Q: What does ML-r2SCAN+rVV10 give for MgSnAsP (space group I212121) (at 300 K)?
A: The heat-capacity-weighted anharmonic linewidth (% of frequency) is 0.66.

Task: estimate the ML-r2SCAN result for Au2Sr5O8 (space group I4/mmm, tetragonal) (for T = 300 K).
Answer: heat-capacity-weighted anharmonic linewidth (% of frequency) 2.47

Task: estimate the ML-r2SCAN+rVV10 result for SnCdAg2Te3S (space group P2_1/m, monoclinic) (for T = 300 K).
Answer: heat-capacity-weighted anharmonic linewidth (% of frequency) 6.50

Q: What does ML-r2SCAN give for SnSc2O4 (space group C2/c, monoclinic) (for T = 300 K)?
A: The heat-capacity-weighted anharmonic linewidth (% of frequency) is 2.92.

Q: What does ML-r2SCAN give for TlBF4 (space group Pnma) (at 300 K)?
A: The heat-capacity-weighted anharmonic linewidth (% of frequency) is 7.90.

Q: What does ML-r2SCAN+rVV10 give for BaMnS3 (space group Pnma, orthorhombic) (for T = 300 K)?
A: The heat-capacity-weighted anharmonic linewidth (% of frequency) is 2.07.

Task: estimate the ML-r2SCAN+U result for LaFeTe3 (space group Pnma, orthorhombic) (for T = 300 K).
Answer: heat-capacity-weighted anharmonic linewidth (% of frequency) 2.42

Task: estimate the ML-r2SCAN result for Sr2RuH4 (space group Cmcm) (at 300 K).
Answer: heat-capacity-weighted anharmonic linewidth (% of frequency) 2.87

Task: estimate the ML-r2SCAN result for CdSeO4 (space group Pmn21) (at 300 K).
Answer: heat-capacity-weighted anharmonic linewidth (% of frequency) 4.38

Q: What does ML-r2SCAN+rVV10 give for Cd3TeS2 (space group Fdd2) (at 300 K)?
A: The heat-capacity-weighted anharmonic linewidth (% of frequency) is 2.24.

Q: What does ML-r2SCAN+U give for KMnRhF6 (space group P312) (at 300 K)?
A: The heat-capacity-weighted anharmonic linewidth (% of frequency) is 4.07.

Task: estimate the ML-r2SCAN+U result for GaCu2SbO6 (space group R3, rhombohedral) (for T = 300 K).
Answer: heat-capacity-weighted anharmonic linewidth (% of frequency) 1.86

Task: estimate the ML-r2SCAN result for InAl2As3 (space group Cmmm, orthorhombic) (for T = 300 K).
Answer: heat-capacity-weighted anharmonic linewidth (% of frequency) 0.95

Q: What does ML-r2SCAN give for ZrSnCa2O6 (space group P2_1/c, monoclinic) (for T = 300 K)?
A: The heat-capacity-weighted anharmonic linewidth (% of frequency) is 2.14.

Task: estimate the ML-r2SCAN+U result for ZrNi3O5 (space group P2_1/c, monoclinic) (for T = 300 K).
Answer: heat-capacity-weighted anharmonic linewidth (% of frequency) 2.01

Q: What does ML-r2SCAN give for Li5HoO4 (space group Pmmn) (at 300 K)?
A: The heat-capacity-weighted anharmonic linewidth (% of frequency) is 4.02.